Estimates, from a fitted model

Columns: ML-estimated bandgap [eV]; ML-estimated thermal conductivity k [W/m·K]; ML-estimated Debye temperature θ_D [kelvin]; ML-estimated mean atomic volume [Å³]; ML-estimated enthalpy of formation from the elements [eV/atom]
BaMgCu2S4 1.66, 1.07, 294, 21, -1.15
NaGaSiS$_4$ 3.82, 1.69, 272, 23, -1.05
BiSBr0.8Cl0.2 1.87, 0.73, 153, 26, -0.60
La$_5$Er$_2$S$_9$Cl$_3$ 2.82, 1.06, 275, 24, -2.48
Li6Gd4Be3O12 6.40, 3.31, 516, 10.5, -3.06
ZrSe$_{1.84}$O$_{0.16}$ 1.08, 3.89, 222, 24, -1.64
AgBe1.3Mg0.7InTe4 1.67, 1.35, 202, 29, -0.45
Sb2PtCl6O27 3.04, 2.03, 234, 15.0, -0.28
Sn$_{0.05}$Bi$_{1.95}$Te$_2$S 0.32, 0.74, 167, 31, -0.23
Li$_{4.84}$Fe$_{0.16}$TeO$_6$ 3.11, 3.15, 573, 9.1, -1.97
Ag2Mo0.97W0.03I4O14 (C2/c) 3.06, 0.75, 215, 14.8, -0.61
EuBr$_2$ (Fm-3m) 3.51, 1.08, 162, 32, -2.39
ordered Mg$_{0.2}$Zn$_{0.8}$Se$_{0.8}$S$_{0.2}$ 2.98, 3.32, 276, 23, -1.02
Bi$_{0.57}$As$_{1.43}$Se$_3$ 1.15, 0.71, 184, 26, -0.18
Eu$_2$VO$_3$Br 1.34, 2.69, 291, 16.8, -2.93
InHg$_4$As$_{1.07}$Br$_{4.93}$ 2.24, 0.335, 119, 30, -0.57
Ba$_{0.6}$Mn$_{2.4}$Zr$_2$S$_7$ 1.35, 0.99, 306, 21, -1.57
P2Co3S8 (P-3m1) 1.85, 3.36, 266, 19.2, -0.48
Ba$_{0.6}$Sr$_{0.4}$O 4.57, 2.10, 324, 19.4, -2.93
TbScS3 (Pna21) 2.06, 1.49, 332, 21, -2.27
Se$_{0.86}$Te$_{0.14}$As 1.14, 0.76, 199, 25, -0.12
WS0.1Se1.9 1.63, 24.1, 234, 20, -0.64
Rb3Na(TeO4)2 3.81, 1.53, 273, 17.1, -1.67
CsCoI$_{1.12}$Br$_{1.88}$ 2.64, 0.65, 118, 34, -1.17